Estimates, from a fitted model

Columns: ML-estimated work function [eV]; ML-estimated rigidity modulus [gigapascals]
Cs4Sb9Se9 | 4.10 8.9
Sb0.03P0.97 | 4.51 20.9
Ag2HgGeTe4 | 5.09 13.8
K24Si136 | 3.74 51
Fe0.1LaB5.76 | 2.83 129
TiC0.9408N0.0192 | 4.40 196
Mn0.06Co0.94 | 4.78 81
CaGa6 | 3.97 26.3
CuAsP2Se6 | 5.28 12.8
CaCu | 2.85 14.6
Ag0.93Ge0.07 | 4.42 27.8
Co2NiSe4 | 5.20 41.0
LuIn3C3 [P63/mmc] | 3.78 74
Ga1.9Si0.1O3 | 4.48 77
TiB12 | 5.10 198
Be0.92I0.08 | 4.58 96